These calculated values have been blurred a little, so none is exact

Calculations on Hf_i diffusion in rutile TiO2 (P42/mnm) (charge state +4) with approximate r2SCAN (remark: In r2SCAN a form with the displaced host atom further from the guest, or the host further rearranged, lies up to 0.6 eV below the lowest compact form) yield a migration barrier (along [0 0 1]) of 1.03 eV.

With approximate r2SCAN, we obtain for Hf_i diffusion in α-quartz SiO2 (P3221) (charge state +2) (remark: The lowest form's or the saddle's largest moves, in the smaller cell and then in HSE06, add up to over 0.8 Å, so HSE06's value is less sure; At the highest saddle the closed shell isn't the lowest electronic state) a migration barrier (along [0 0 1]) of 1.82 eV.

Calculations on the Ga–vacancy pair moving on the Al sublattice in AlN (charge state -3) with approximate HSE06 yield a migration barrier (within the (0 0 1) plane) of 1.96 eV.

Calculations on Zn migration by the vacancy mechanism in NiSi2 (Fm-3m) (fluorite-type, on Ni's site, paired with a vacancy of Ni) with approximate r2SCAN (remark: In r2SCAN the search met a form with two or more host atoms on other elements' sites, 3.2 eV under the path's top) yield a migration barrier (in all three dimensions) of 3.87 eV.

Calculations on C_i diffusion in zincblende BN (F-43m) (charge state 0) with approximate HSE06 yield a migration barrier (in all three dimensions) of 1.94 eV.

Calculations on Au_i diffusion in wurtzite BeO (P63mc) (charge state -1) with approximate HSE06 (remark: In r2SCAN a form with the displaced host atom further from the guest, or the host further rearranged, lies up to 0.3 eV below the lowest compact form) yield a migration barrier (within the (0 0 1) plane) of 1.17 eV.

With approximate r2SCAN, we obtain for the In–vacancy pair moving on the Ru sublattice in Ru a migration barrier (in all three dimensions) of 2.53 eV.

Calculations on the W–vacancy pair moving on the Ti sublattice in hcp Ti (P63/mmc) with approximate r2SCAN yield a migration barrier (within the (0 0 1) plane) of 0.76 eV.